The following values are all machine-learning estimates of the named functional's results, rather than calculations or measurements. Some random noise has been added.

The binding energy (separated minus paired, all defects neutral) obtained with ML-predicted HSE06 for Cu at a site normally held by Ge and a single Ru atom replacing Ge on neighbouring sites in quartz-type GeO2 is 2.62 eV.
Evaluating the relaxed separation energy per unit area for Ni(111) deposited over 6.3 Ti atoms per square nanometre on Pt-ended delafossite-type PtCoO2(0001) (remark: this method has passed no lab check, and failed one on pairs that react) with ML-predicted r2SCAN+rVV10 gives 4.14 J/m2.
What does ML-predicted r2SCAN give for the dopant segregation energy (positive if the dopant prefers the semiconductor interior to every interface site) of interstitial Cr at the interface of Ge(001) with an overlayer of YB2 (relaxed from COD 1510853) (remark: an idealized interface)? about -2.56 eV.
Note on Be on the Si sublattice at the boundary between Si(001) and a film of LaCu2 (remark: an idealized interface): best-site segregation energy with ML-predicted r2SCAN is about -2.02 eV.
The short answer is that the ML-predicted r2SCAN solute segregation energy (energy with the dopant at its preferred interface site less that with it in the semiconductor) for substitutional S on the Si site at the Sc3In/Si(110) interface (remark: an idealized interface) is about -3.2 eV.
Entry for a pair of adjacent defects in β-Si3N4 comprising In substituting for Si and substitutional Ca on the Si site: ML-predicted HSE06 binding energy (neutral pair relative to its separate neutral parts, positive if bound) = about 0.0 eV.
The segregation energy per atom (most stable interface position minus a position inside the semiconductor) that ML-predicted r2SCAN assigns to the Al_Si substitutional defect at the buried interface of V3Ge-covered Si(110) (remark: an idealized interface) is -1.4 eV.
The entry for an interface holding F at 7.2 atoms per nm² between K(110) and TiAl-ended Ti3AlC(001) (antiperovskite structure) (remark: not checked against measurements) records the ML-predicted r2SCAN work of separation (relaxed separated slabs minus the joined interface, per unit area, with the impurity on its preferred side) as about 0.4 J/m².
For an interface holding O at a dose of 4.4e14 cm^-2 between Pd(001) and PdCoO2(01-12) (delafossite structure) (remark: this method has passed no lab check, and failed one on pairs that react), ML-predicted r2SCAN+rVV10 gives the relaxed work of separation (impurity left on the energetically preferred surface) as 1.9 J/m².
ML-predicted HSE06 pair dissociation energy (energy needed to split the neutral pair into isolated neutral defects) for a pair of adjacent defects in SiGe comprising one W atom in an interstitial position and the Nb_i defect: about 0.8 eV.
Note on an interface between Sb and Si(111) containing interstitial F (remark: an idealized interface): interface segregation energy with ML-predicted r2SCAN is -1.7 eV.
With the ML-predicted r2SCAN functional, the interfacial segregation energy for an interstitial Ag atom at the interface of Si(111) with an overlayer of Pb (fcc) (remark: an idealized interface) works out to about -2.1 eV.
Q: What is the ML-predicted HSE06 neutral complex binding energy for an extra Na atom between lattice sites in the first coordination shell of a single Nb interstitial in germanium? A: 0.9 eV.
Note on an overlayer of Nb(110) on YB-ended YB2(11-21) (aluminium diboride structure) with B at a dose of 3.1e14 cm^-2 at the buried interface (remark: not checked against measurements): work of separation after relaxation with ML-predicted r2SCAN is 3.9 J/m².
Q: What is the ML-predicted r2SCAN+rVV10 relaxed separation work (lower of the values for leaving the impurity on the film or on the substrate) for Al3Sc(111) in contact with Al-ended 211 MAX-type V2AlC(0001) across an interface containing 11.8 atoms/nm² of F (remark: this method has passed no lab check, and failed one on pairs that react)? A: 1.0 J/m2.
In ML-predicted r2SCAN, the best-site segregation energy (interface minus semiconductor interior) associated with an interstitial Ti atom at the junction of amorphous Sn0.6Zn0.4O1.6 and Si(001) (remark: an idealized interface; a learned potential made the glass) is about -2.2 eV.
With ML-predicted r2SCAN, the work of separation after relaxation for the In(101)/TiN(110) (rock salt structure) stack with 2.6 atoms of B per square nanometre between the layers (remark: not checked against measurements) is 1.3 J/m².
The entry for Fe at an interstitial site placed at the Sc2Pt (relaxed from COD 2106085)-on-Si(110) interface (remark: an idealized interface) records the ML-predicted r2SCAN interface segregation energy (lowest-energy interface site minus semiconductor bulk site) as -2.2 eV.
